Learned estimates of DFT results for known or invented materials (not simulated directly):

With ML-r²SCAN, we obtain for the V_{N}× defect in Zr8P3N2 (C2/m) (N-rich) a formation energy E_f of 3.91 eV.
Calculations on a neutral Bi vacancy in K3Tm2BiTe6 (C2/m) (Bi-rich) with ML-r²SCAN+rVV10 yield a formation energy E_f of 3.53 eV.
With ML-r²SCAN, we obtain for the V_{N}× defect in Sr4BaMn2O6N2 (P-4m2) (N-rich) a formation energy E_f of 0.88 eV.
With ML-r²SCAN, we obtain for the Vac_{O}× defect in tricalcium divanadate (C2/c) (O-rich) a formation energy E_f of 5.00 eV.
Calculations on the V_{Mg}× defect in Mg2(AsO4)(OH) (P-1) (Mg-rich) with ML-r²SCAN yield a formation energy E_f of 9.75 eV.
Calculations on the V_{Pt}× defect in Y2PtSn (P2_1/m) (Pt-rich) with ML-r²SCAN yield a formation energy E_f of 2.87 eV.
Calculations on the V_{Si}× defect in Sr6Mg9Si3BiN13 (P-1) (Si-rich) with ML-r²SCAN yield a formation energy E_f of 5.76 eV.
With ML-r²SCAN, we obtain for a neutral Li vacancy in LiLu2CH3 (P63/mmc) (Li-rich) a formation energy E_f of 1.39 eV.
Calculations on the V_{La}× defect in LaPdNi (P-62m) (La-rich) with ML-r²SCAN yield a formation energy E_f of 2.81 eV.
Calculations on the V_{W}× defect in Mg3WO6 (Pa-3) (W-rich) with ML-r²SCAN yield a formation energy E_f of 15.50 eV.
With ML-r²SCAN, we obtain for the V_{Mn}× defect in Mn3Se (P4_2/nbc) (Mn-rich) a formation energy E_f of 0.46 eV.
With ML-r²SCAN, we obtain for the V_{O}× defect in InIrO4 (I4_1md) (O-rich) a formation energy E_f of 2.76 eV.
With ML-r²SCAN, we obtain for the V_{O}× defect in ZrWO4 (Pnna) (O-rich) a formation energy E_f of 5.54 eV.
With ML-r²SCAN, we obtain for the V_{O}× defect in SrHfTeO6 (P312) (O-rich) a formation energy E_f of 3.10 eV.
Calculations on the V_{O}× defect in Sr3Cu2IrO9 (P-3m1) (O-rich) with ML-r²SCAN yield a formation energy E_f of 0.82 eV.
With ML-r²SCAN, we obtain for a neutral Ba vacancy in BaIrO3 (C2/m) (Ba-rich) a formation energy E_f of 6.44 eV.
Calculations on a neutral C vacancy in HfZrC2 (R3m) (C-rich) with ML-r²SCAN yield a formation energy E_f of 0.91 eV.
With ML-r²SCAN, we obtain for the V_{N}× defect in SnTa7N12 (Pm) (N-rich) a formation energy E_f of 0.91 eV.
With ML-r²SCAN, we obtain for the V_{Se}× defect in RhBiSe (P2_13) (Se-rich) a formation energy E_f of 3.01 eV.
With ML-r²SCAN, we obtain for the V_{Ag}× defect in Ag2InGaSe3S (P1) (Ag-rich) a formation energy E_f of 0.68 eV.
With ML-r²SCAN+U, we obtain for the V_{O}× defect in CaCr3O(PO4)3 (P2_1/m) (O-rich) a formation energy E_f of 4.09 eV.
Calculations on the V_{Tc}× defect in Sc2TcAg (Fm-3m) (Tc-rich) with ML-r²SCAN yield a formation energy E_f of 1.16 eV.
With ML-r²SCAN+U, we obtain for the V_{Be}× defect in PbBe4HfO7 (P6_3mc) (Be-rich) a formation energy E_f of 8.07 eV.
Calculations on the V_{Sn}× defect in Ru4PaSn6 (Cmmm) (Sn-rich) with ML-r²SCAN yield a formation energy E_f of 1.97 eV.
With ML-r²SCAN, we obtain for the V_{Yb}× defect in Fe5Yb4 (I4/mmm) (Yb-rich) a formation energy E_f of 1.81 eV.
Calculations on the V_{Te}× defect in MgIn8Hg3Te16 (P-1) (Te-rich) with ML-r²SCAN yield a formation energy E_f of 1.35 eV.
With ML-r²SCAN+U, we obtain for the V_{O}× defect in FeBiO3 (R3c) (O-rich) a formation energy E_f of 3.93 eV.
With ML-r²SCAN+rVV10, we obtain for the V_{Cu}× defect in Pt8CoCu (P4/m) (Cu-rich) a formation energy E_f of 1.28 eV.
Calculations on a neutral Sn vacancy in CaCu2Sn (Fm-3m) (Sn-rich) with ML-r²SCAN yield a formation energy E_f of 1.75 eV.
Calculations on a neutral O vacancy in Ga7Si4O16 (P21/c) (O-rich) with ML-r²SCAN yield a formation energy E_f of 4.27 eV.
Calculations on the V_{Pt}× defect in CaPt2AlSn (P4/nmm) (Pt-rich) with ML-r²SCAN yield a formation energy E_f of 1.57 eV.
Calculations on the V_{Sr}× defect in Sr3Ga3Si2SbO14 (P321) (Sr-rich) with ML-r²SCAN yield a formation energy E_f of 11.33 eV.